Surrogate-model predictions for known or invented materials.

K2Na4S3 [C2/m], (100) surface by ML-r2SCAN -> ionization energy 3.09 eV
AgS3ScSn(103) surface [Pnma] by ML-r2SCAN -> ionization energy 5.32 eV
C2ClLu3(0001) surface [P-3m1] by ML-r2SCAN+rVV10 -> ionization energy 4.30 eV
AsCrNa4O6(10-1) surface [C2] by ML-r2SCAN+U -> ionization energy 3.96 eV
Mg3O5Ta(101) surface [P1] by ML-r2SCAN -> ionization energy 3.07 eV
H6Na2Si(211) surface [P4_2/mnm] by ML-r2SCAN -> ionization energy 4.86 eV
Ca2Cu(PO4)2 [C2/m], (001) surface by ML-r2SCAN -> ionization energy 6.66 eV
C2H10CrN2O4(001) surface [P-1] by ML-r2SCAN+U+rVV10 -> ionization energy 6.06 eV
ordered Ga0.6Al0.4N(100) surface [Cmc2_1] by ML-r2SCAN -> ionization energy 5.94 eV
Co2MgO4(11-3) surface [C2/c] by ML-r2SCAN -> ionization energy 5.23 eV
GeSnC2 [Pmc21], (010) surface by ML-r2SCAN -> ionization energy 4.93 eV
K3Li4Nb3PdO13 [Pnma], (010) surface by ML-r2SCAN -> ionization energy 4.14 eV
LiNdZr2O6 [C2/c], (110) surface by ML-r2SCAN (remark: 4f levels left out) -> ionization energy 6.41 eV
MgMnCo3O8 [Pna21], (310) surface by ML-r2SCAN -> ionization energy 5.81 eV
ordered SrTe0.5S0.5(114) surface [P-4m2] by ML-r2SCAN -> ionization energy 4.62 eV
CoKS2(01-13) surface [P-3m1] by ML-r2SCAN -> ionization energy 3.42 eV
MnO6Ti2(501) surface [Pnnm] by ML-r2SCAN -> ionization energy 7.39 eV
K2S5Zn2Zr(20-1) surface [C2/m] by ML-r2SCAN -> ionization energy 4.41 eV
MnO6SbSr2(112) surface [I4/m] by ML-r2SCAN -> ionization energy 5.61 eV
Ta3VO6 [P-1], (001) surface by ML-r2SCAN -> ionization energy 3.99 eV
ZrO(NO3)2 [Pbcn], (211) surface by ML-r2SCAN -> ionization energy 8.20 eV
CeO7P2(10-10) surface [P6_3/m] by ML-r2SCAN -> ionization energy 8.41 eV
CuO4S(010) surface [C2/c] by ML-r2SCAN+U+rVV10 -> ionization energy 8.29 eV
Cs4VPPdO8 [P-1], (010) surface by ML-r2SCAN -> ionization energy 3.51 eV
Tl2GeSe4 [Pnma], (100) surface by ML-r2SCAN+rVV10 -> ionization energy 5.28 eV
F2GaO4Re(11-3) surface [P2_1/c] by ML-r2SCAN+rVV10 -> ionization energy 8.87 eV
CaCd7I8Se4(102) surface [Pm] by ML-r2SCAN -> ionization energy 6.13 eV
Cs2Ag2SeS [P-1], (010) surface by ML-r2SCAN+rVV10 -> ionization energy 3.79 eV
Ag2Ba2O3(10-1) surface [C2/m] by ML-r2SCAN -> ionization energy 3.97 eV
Ba2CrO6Zn(331) surface [Fm-3m] by ML-r2SCAN+rVV10 -> ionization energy 5.21 eV
C13H12O4 [P21], (102) surface by ML-r2SCAN+rVV10 -> ionization energy 5.52 eV
Al26BP27(111) surface [F-43m] by ML-r2SCAN -> ionization energy 5.57 eV